Estimates, from a fitted model

Columns: ML-estimated total thermal conductivity [W/(cm K)]; ML-estimated linear thermal expansion coefficient [ppm/K]; ML-estimated rigidity modulus [GPa]; ML-estimated hardness [gigapascals]; ML-estimated highest phonon frequency [cm⁻¹]
Rb$_2$Mn$_3$S$_4$, 0.0169 21.0 15 1.53 343
In$_2$NiO$_4$, 0.071 9.0 60 8.3 657
SrCd2N2, 0.068 12.4 57 4.43 398
Y$_3$Si$_2$Rh$_3$O$_{13}$, 0.0397 6.7 80 14.6 913
CuBr2N4O4, 0.0217 27.9 6.6 1.21 1783
NdAgSe$_2$, 0.0092 13.7 24 1.40 180
Cs$_2$GeS$_3$, 0.0079 26.8 6.8 1.10 444
P2Sr2Yb, 0.0184 14.2 30 3.62 241
K3P4H5S14, 0.0130 28.3 7.1 1.11 1639
Cu$_2$Ge$_3$S$_3$ (space group R$\bar{3}$), 0.0203 11.6 33 3.12 359
Sr$_4$AlVO$_8$, 0.0182 11.3 63 8.2 782
Hg0.22Cd0.78Se, 0.0161 3.2 16 0.81 198
Ba$_{0.5}$Sr$_{0.5}$F$_2$, 0.0356 20.2 28 1.36 308
GaSnTe$_3$, 0.0074 13.5 14 1.44 241
NdSbSe$_2$O (space group P4/nmm), 0.0152 14.5 28 2.11 411
ordered Mg$_2$Sn$_{0.75}$Si$_{0.25}$, 0.0384 15.4 37 3.68 254
Al$_2$SeS$_4$ (space group I4/m), 0.0198 15.8 20 2.52 527
K$_3$Ca$_3$As$_2$I$_6$F$_{21}$, 0.0074 27.6 9 1.48 611
VCoTe₅ (space group Cmcm, no. 63), 0.052 17.7 18 2.16 280
BaGa$_2$SiSe$_6$, 0.0065 11.2 20 4.18 447
Mg$_6$Ta$_2$Ge$_3$O$_{17}$, 0.0314 7.9 80 9.8 851
CaAu$_2$(SO$_4$)$_4$, 0.0300 20.4 14 3.22 1243
V$_2$Se$_{1.2}$S$_{1.8}$, 0.0357 13.3 43 4.24 400
Na$_2$SbBr$_5$, 0.00471 33.8 7.0 0.51 200